Crystal; Space group; Method; Electron effective mass m* [m_0]
C4H8AgNIn2S; #19; ML-r2SCAN+rVV10; 0.82
Li4CaB10O20H4; #30; ML-r²SCAN; 0.69
FeK2GeO4; #29; ML-r2SCAN+U; 0.48
AlZn2AsSe5; #62; ML-r2SCAN+rVV10; 0.53
CaAl2ThO6; P21/m; ML-r²SCAN; 2.33
MnRa2O3F; #4; ML-r2SCAN+U; 5.6
PbK3Cl5; #19; ML-r2SCAN+rVV10; 2.51
HfCaN2; #129; ML-r²SCAN; 0.39
HfNb4O12; P1; ML-r2SCAN+U; 1.67
F16H18Ag4Se2; #1; ML-r2SCAN+rVV10; 1.80
BeHPO4·H2O; P1; ML-r2SCAN+rVV10; 0.54
NaHoP2O7; P21/c; ML-r²SCAN; 0.54
Ac3O4At; #123; ML-r²SCAN; 0.34
V2Ba2O7; #12; ML-r2SCAN+U; 3.6
Dy2AcSe3Br2Cl; #11; ML-r2SCAN+rVV10; 0.79
UHfNa2N4; #10; ML-r²SCAN; 3.0
AlCdGeAs3; #82; ML-r2SCAN+rVV10; 0.081
MnCaAsCl; #129; ML-r²SCAN; 2.06
C4H7ONICl; #2; ML-r2SCAN+rVV10; 4.2
AlFr2IBr5; #107; ML-r2SCAN+rVV10; 2.54
LuAsO3; #11; ML-r²SCAN; 0.90
C10H6Cu2N4; #227; ML-r2SCAN+rVV10; 2.56
Li2ZrWO6; Fm-3m; ML-r²SCAN; 0.60
BiCdCa2P; #36; ML-r2SCAN+rVV10; 0.235
PbLiKO3; #11; ML-r²SCAN; 0.49
Na4SrGe2Se6; C2; ML-r2SCAN+rVV10; 0.73
Ag2HfO3; P4/mbm; ML-r²SCAN; 0.55
Cs3LiAs2O7; C2221; ML-r²SCAN; 0.50
TlLi5S4; #11; ML-r²SCAN; 0.49
PtBa3I2O4; #12; ML-r2SCAN+rVV10; 2.02
SrGeB2O6; #136; ML-r2SCAN+rVV10; 0.60
Cs8Mg3Zn4NiF24; P1; ML-r²SCAN; 23.3